Surrogate-model predictions

polar orthorhombic HfO2, Zr atom occupying a Hf site beside P replacing a Hf atom
functional: ML-HSE06
binding energy (positive if they attract) (P_Hf(+1) + Zr_Hf(0) → P_Hf–Zr_Hf(+1)): 0.07 eV